The numbers that follow are not calculations or measurements: all are machine-learned estimates of what the specified method would give. Some random noise has been added.

The table lists the surrogate HSE06 defect-pair binding energy for a single Be atom replacing Ge paired with the As_Si substitutional defect at nearest-neighbour distance in SiGe (F-43m) (remark: all defects neutral) as 1.6 eV.
[surrogate HSE06] The binding energy for the first-neighbour pair formed by Cl occupying one Si site and Ta at a site normally held by Si in Si (Fd-3m) (remark: all defects neutral) is 2.2 eV.
This section concerns a defect pair in germanium with Cl occupying one Ge site next to Hf substituting for Ge, whose defect binding energy (pair and separate parts all uncharged, positive means bound) in surrogate HSE06 is about 2.5 eV.
Note on Ge containing one C atom in an interstitial position and the C interstitial as nearest neighbours: neutral-state binding energy with surrogate HSE06 is 2.7 eV.
With exchange and correlation described by surrogate HSE06, the stepwise interstitial binding energy for Ge (Fd-3m) containing the Mn interstitial attached to a monovacancy with two Sb substituted in its first shell (remark: all defects neutral) is about 3.0 eV.
Checked the surrogate HSE06 pairing energy (isolated neutral defects minus neutral pair, positive if bound) for germanium containing the vanadium-on-Ge substitution and substitutional Sb as nearest neighbours and got about 1.02 eV.
For interstitial vanadium and one Re atom in place of a host Si atom on neighbouring sites in SiGe (F-43m), the surrogate HSE06 neutral-pair binding energy is 2.3 eV.
Evaluating the neutral binding energy (referenced to the two isolated neutral defects, positive if pairing is favoured) for a pair of adjacent defects in SiGe (F-43m) comprising one Ni atom in an interstitial position and an extra Hf atom between lattice sites with surrogate HSE06 gives 1.2 eV.
